Machine-learning estimates (not calculations):

With ML-r²SCAN, we obtain for Ir14In2Mn7Se3S28 (space group P-1, triclinic) a shear modulus G of 47.6 GPa.
With ML-r²SCAN, we obtain for Pb3Bi2O7 (space group P4/n, tetragonal) a hole effective mass of 3.03 m_0.